At the ML-r2SCAN+rVV10 with HSE06 band edges level, CuZn(110) on a SrO-ended SrTiO3(001) (cubic perovskite type) substrate shows an electron barrier of 1.07 eV. According to ML-r2SCAN+rVV10 with HSE06 band edges, Tl(0001) on Ta2O5(111) (B-type pentoxide structure) has an electron barrier of 0.78 eV. According to ML-r2SCAN+rVV10 with HSE06 band edges, Cd(0001) on NaF(110) (rock salt structure) has an electron barrier of 3.22 eV. At the ML-r2SCAN+rVV10 with HSE06 band edges level, Al(001) on Nb2O5(111) (B-type pentoxide structure) shows an electron barrier of 0.31 eV. At the ML-r2SCAN+rVV10 with HSE06 band edges level, Rh(111) on a Ca-ended CaTiO3(010) (orthorhombic perovskite type) substrate shows an electron barrier of 1.35 eV. According to ML-r2SCAN+rVV10 with HSE06 band edges, Ir(111) on an YF3(010) (β-YF3 type) substrate has an electron barrier of 4.54 eV. According to ML-r2SCAN+rVV10 with HSE06 band edges, NiAl(110) on a CaCO3(10−14) (calcite type) substrate has an electron barrier of 3.44 eV. According to ML-r2SCAN+rVV10 with HSE06 band edges, RuAl(110) on a Ta2O5(110) (B-type pentoxide type) substrate has an electron barrier of 1.63 eV. At the ML-r2SCAN+rVV10 with HSE06 band edges level, Au(001) on a LaAlO3(10−14) (rhombohedral perovskite type) substrate shows an electron barrier of 2.06 eV. According to ML-r2SCAN+rVV10 with HSE06 band edges, In(101) on an Al2O3(0001) (corundum structure) substrate has an electron barrier of 4.85 eV. According to ML-r2SCAN+rVV10 with HSE06 band edges, Cu(001) on La2SiO5(100) (X1 oxyorthosilicate structure) has an electron barrier of 2.60 eV. According to ML-r2SCAN+rVV10 with HSE06 band edges, TiAl(101) on a Sn-ended CaSnO3(010) (orthorhombic perovskite type) substrate has an electron barrier of 0.55 eV. According to ML-r2SCAN+rVV10 with HSE06 band edges, Y(0001) on a ZrO2-ended BaZrO3(001) (cubic perovskite type) substrate has an electron barrier of 0.30 eV. According to ML-r2SCAN+rVV10 with HSE06 band edges, Pt(001) on a NaTaO3(001) (orthorhombic perovskite type) substrate has an electron barrier of 0.96 eV. At the ML-r2SCAN+rVV10 with HSE06 band edges level, Ir(001) on a ZnF2(110) (rutile type) substrate shows an electron barrier of 2.16 eV. At the ML-r2SCAN+rVV10 with HSE06 band edges level, Ce(001) on a HfO2(−111) (baddeleyite structure) substrate shows an electron barrier of 1.25 eV. At the ML-r2SCAN+rVV10 with HSE06 band edges level, W(110) on MgTiO3(0001) (ilmenite structure) shows an electron barrier of 0.63 eV. According to ML-r2SCAN+rVV10 with HSE06 band edges, RuAl(110) on MgO(001) (rock salt structure) has an electron barrier of 3.46 eV. At the ML-r2SCAN+rVV10 with HSE06 band edges level, TiAl(101) on a Ta2O5(110) (B-type pentoxide type) substrate shows an electron barrier of 0.75 eV. According to ML-r2SCAN+rVV10 with HSE06 band edges, CuAu(101) on MgWO4(−111) (wolframite structure) has an electron barrier of 0.93 eV. According to ML-r2SCAN+rVV10 with HSE06 band edges, Be(0001) on a CaCO3(10−14) (calcite type) substrate has an electron barrier of 3.78 eV. According to ML-r2SCAN+rVV10 with HSE06 band edges, Cd(0001) on a LiTaO3(11−20) (lithium niobate type) substrate has an electron barrier of 0.77 eV. At the ML-r2SCAN+rVV10 with HSE06 band edges level, Au(111) on CaMoO4(001) (scheelite structure) shows an electron barrier of 1.17 eV. According to ML-r2SCAN+rVV10 with HSE06 band edges, Co(0001) on a MgO(001) (rock salt type) substrate has an electron barrier of 3.61 eV.